Estimated by a model fitted to DFT

{"compound": "orthorhombic InOF(100) on tetragonal TlInSe2(110)", "method": "ML-r2SCAN+rVV10", "work of separation [J/m²]": 1.5}
{"compound": "P-4m2 Ga2AsP(100) [zincblende (110)] on P-43m Cu3VSe4(110)", "method": "ML-r2SCAN+rVV10", "work of separation [J/m²]": 0.9}
{"compound": "tetragonal ThCl4(001) on tetragonal Sr2TiO4(001)", "method": "ML-r2SCAN+rVV10", "work of separation [J/m²]": 0.8}
{"compound": "P63/mmc Zr2InN(10-10) on Cmcm Fe3Al2Si4(010)", "method": "ML-r2SCAN+rVV10", "work of separation [J/m²]": 1.9}
{"compound": "orthorhombic CaSO4(001) on monoclinic BiVO4(110)", "method": "ML-r2SCAN+rVV10", "work of separation [J/m²]": 0.5}
{"compound": "Imma BaAg2(011) on Fm-3m Al(110)", "method": "ML-r2SCAN+rVV10", "work of separation [J/m²]": 1.3}
{"compound": "hexagonal Zr2InN(0001) on hexagonal ThNi2(10-10)", "method": "ML-r2SCAN+rVV10", "work of separation [J/m²]": 4.6}
{"compound": "cubic ThNiSn(110) on tetragonal Ca4P2O(001)", "method": "ML-r2SCAN+rVV10", "work of separation [J/m²]": 1.4}
{"compound": "TiSi2(111) (Fddd) on tetragonal TaTe4(100)", "method": "ML-r2SCAN+rVV10", "work of separation [J/m²]": 0.6}
{"compound": "tetragonal TiH2(112) on orthorhombic YGe3(010)", "method": "ML-r2SCAN+rVV10", "work of separation [J/m²]": 2.3}
{"compound": "I41md NbP(101) on I41/amd TiO2(101)", "method": "ML-r2SCAN+rVV10", "remark": "this method failed a lab check: work of separation", "work of separation [J/m²]": 1}
{"compound": "P63/mmc AuSn(0001) on P63/mmc NiSb(10-11)", "method": "ML-r2SCAN+rVV10", "work of separation [J/m²]": 2.1}
{"compound": "hexagonal NbGe2(10-10) on tetragonal CuInSe2(110)", "method": "ML-r2SCAN+rVV10", "remark": "this method failed a lab check: work of separation", "work of separation [J/m²]": 1.4}
{"compound": "trigonal Co2AlSi2(01-11) on orthorhombic LaGaO3(100)", "method": "ML-r2SCAN+rVV10", "remark": "this method failed a lab check: work of separation", "work of separation [J/m²]": 1.4}
{"compound": "Ni(111)/MgO(110)", "method": "ML-r2SCAN+rVV10", "remark": "this method failed a lab check: a work of adhesion's change between two substrates", "work of separation [J/m²]": 1.9}
{"compound": "orthorhombic V2C(110) on tetragonal Ti5Te4(110)", "method": "ML-r2SCAN+rVV10", "work of separation [J/m²]": 2.2}
{"compound": "cubic Ba3SnO(111) on monoclinic Ag2ZnSiS4(010)", "method": "ML-r2SCAN+rVV10", "remark": "this method failed a lab check: work of separation", "work of separation [J/m²]": 1.4}
{"compound": "Pm-3m Ti3AlN(100) on P-3m1 TiS2(0001)", "method": "ML-r2SCAN+rVV10", "remark": "this method failed a lab check: work of separation", "work of separation [J/m²]": 2.1}
{"compound": "I4/mcm TlInSe2(110) on P-3m1 SrMg2Sb2(0001)", "method": "ML-r2SCAN+rVV10", "work of separation [J/m²]": 0.7}
{"compound": "tetragonal ZnGeAs2(110) on cubic Mg2Sn(110)", "method": "ML-r2SCAN+rVV10", "work of separation [J/m²]": 1.1}
{"compound": "orthorhombic ScGe2(010) on cubic NbN(100)", "method": "ML-r2SCAN+rVV10", "work of separation [J/m²]": 2}
{"compound": "cubic TbHg(100) on orthorhombic CsO(010)", "method": "ML-r2SCAN+rVV10", "remark": "this method failed a lab check: work of separation", "work of separation [J/m²]": 2.2}
{"compound": "trigonal Ni2In3(0001) on tetragonal CaWO4(112)", "method": "ML-r2SCAN+rVV10", "remark": "this method failed a lab check: work of separation", "work of separation [J/m²]": 0.6}
{"compound": "tetragonal Sn(110) on rhombohedral Ni3S2(10-11)", "method": "ML-r2SCAN+rVV10", "work of separation [J/m²]": 1.4}